Surrogate-model predictions for materials that may not exist (not first-principles results)

With ML-r2SCAN, we obtain for ordered Ta1.2Nb1.8I0.4Br0.6O7 (space group #8) (evaluated at temperature T = 300 K) a median mean free path Λ of thermal energy carriers of 22.1 nm.
Calculations on Ca6MnVO8 (space group P4/mmm) (at 300 K) with ML-r²SCAN+U yield a median mean free path Λ of thermal energy carriers of 82 nm.
With ML-r2SCAN, we obtain for the hafnium aluminum oxide HfAl2O5 (space group #14) (evaluated at temperature T = 300 K) a median mean free path Λ of thermal energy carriers of 84 nm.
Calculations on NaGeON (space group #29) (evaluated at temperature T = 300 K) with ML-r2SCAN yield a median mean free path Λ of thermal energy carriers of 63 nm.
Calculations on Mn5FeTeBrO8 (space group P222) (at 300 K) with ML-r²SCAN+U+rVV10 yield a median mean free path Λ of thermal energy carriers of 23.0 nm.
With ML-r2SCAN, we obtain for SnGe4S6 (space group F-43m) (at 300 K) a median mean free path Λ of thermal energy carriers of 24.6 nm.
With ML-r2SCAN, we obtain for Ag2CdGeSe2S2 (space group #14) (evaluated at temperature T = 300 K) a median mean free path Λ of thermal energy carriers of 7.2 nm.
With ML-r2SCAN, we obtain for the lithium neodymium oxide LiNdO2 (space group #141) (evaluated at temperature T = 300 K) a median mean free path Λ of thermal energy carriers of 27.6 nm.